Surrogate-model predictions

beta-SiC, single H interstitial next to Sn on the C sublattice by ML-estimated HSE06 (remark: shallow levels aren't counted) => +2/+1 thermodynamic level below the CBM 2.12 eV